To the reader: each result here is what a machine-learned model estimates the named functional would give, not a calculation or measurement. Some random noise has been added.

Going by surrogate HSE06, the binding energy (separated minus paired, all defects neutral) for the Ga_Si substitutional defect with C substituting for Ge as its nearest neighbour in SiGe, ordered as zinc blende (the real alloy is random) should be 0.5 eV.
The entry for one In atom in place of a host Ge atom and the Zr_Ge substitutional defect on neighbouring sites in SiGe (F-43m) records the surrogate HSE06 binding energy (neutral pair relative to its separate neutral parts, positive if bound) as about 0.46 eV.
Surrogate HSE06 puts the defect-defect binding energy for a vacancy left by a missing In atom and an extra Cl atom between lattice sites side by side in InGaAs2 (P-4m2) (remark: all defects neutral) at about 1.7 eV.
Method: surrogate r2SCAN; property: minimum segregation energy (interface minus semiconductor interior, at the most favourable site); structure: a single Ge atom replacing Si at the buried interface of TaAl3-covered Si(001) (remark: an idealized interface); value: -0.1 eV.
As for Rh(001)/orthorhombic perovskite-type LaScO3(100) with 14.2 atoms/nm² of O between film and substrate (remark: not checked against measurements), the relaxed separation energy per unit area with surrogate r2SCAN comes out at 1.09 J/m².
Using surrogate r2SCAN, we find that the work of separation (relaxed separated slabs minus the joined interface, per unit area, with the impurity on its preferred side) for Rh(001) deposited over 4.9 atoms of Si per square nanometre on fluorite-type CaF2(111) (remark: not checked against measurements) is about 0.3 J/m2.
Surrogate HSE06 | a pair of adjacent defects in rutile TiO2 comprising C at a site normally held by O and a single Be atom replacing Ti | binding energy (cost of moving the two defects far apart, all species neutral) | 3.3 eV
If surrogate HSE06 is used for the nearest-neighbour configuration of the Zr_i defect and a vacant O site in Sc2O3 (remark: all defects neutral), the resulting binding energy is about 1.1 eV.
